A fitted model's guesses for possibly hypothetical materials

Formula, Symmetry, Case, Method, Remark, Result
a-Ga2Ti2O7 on top of SiGe3, -, -, ML-r2SCAN with hybrid band edges, a learned potential made the glass; this method failed a lab check, electron barrier 1.02 eV
"Si0.78125Ge0.21875/Hg0.1875Zn0.8125S0.6875Se0.125Te0.1875 heterojunction, coherently strained to (001)-oriented Ge", -, -, ML-HSE06+SOC, this method failed a lab check, electron barrier from the first layer into the second 0.27 eV
PbTiO3/Ba0.5Pb0.5SnO3 on AgTaO3(001), -, -, an ML model of a dielectric-dependent hybrid+SOC, this method failed a lab check, electron barrier from the first layer into the second -0.18 eV
RaAl2Se4, "I422, No. 97", "K(Ra), Δμ at the growth limit of lowest defect ΔHf", ML-r2SCAN+rVV10 with HSE06 band edges, further charges may be stable, formation energy with Fermi level in mid gap -0.30 eV
V3Ni2In3(11-21) surface, "P-62m, No. 189", -, ML-DFT-r2SCAN, -, surface energy 1.47 J/m²
Sr2PF, R-3m, -, ML-DFT-r2SCAN, -, hole mass 2.44 m_e
Pnnm RuP2(001) on Fm-3m HfO2(111), -, -, ML-r2SCAN+rVV10 with HSE06 band edges, -, valence offset (film less substrate) 2.97 eV
a-Se55Te34Sb11, -, -, an ML model of a learned potential, -, density 5.11 g/cm³
BaFe2S4, Fddd, at 300 K, ML-DFT-r2SCAN, -, isotopically pure lattice thermal conductivity 2.87 W/(m K)
lithium zinc niobate, "P4322, No. 95", -, ML-r2SCANh, -, estimated band gap 4.39 eV
Rh(001)/LaGaO3(100) (orthorhombic perovskite structure) interface, -, -, ML-r2SCAN+rVV10 with HSE06 band edges, -, electron barrier 2.38 eV
Fm-3m SrS(100) on F-43m ScPtSb(100), -, -, ML-r2SCAN+rVV10 with HSE06 band edges, -, valence offset (film less substrate) -3.02 eV
Pd4AgZnI, "P4/mmm, No. 123", -, ML-DFT-r2SCAN, -, formation energy -0.24 eV per atom
La2YScSe2S4, "P21/c, No. 14", -, ML-r2SCAN+rVV10, -, hole mass 0.63 m_e
Co(0001)/Y2Si2O7(111) (thortveitite structure) interface, -, -, ML-r2SCAN+rVV10, this method failed a lab check, work of separation 1.06 J/m²
La8Ni2Ir, "I4/m, No. 87", -, ML-DFT-r2SCAN, -, shear modulus 12.8 GPa